Surrogate-model predictions

Within ML-r2SCAN+rVV10, GeS (100)/BaHBr (001) is found to have a work of separation W_sep of 0.3 J m⁻².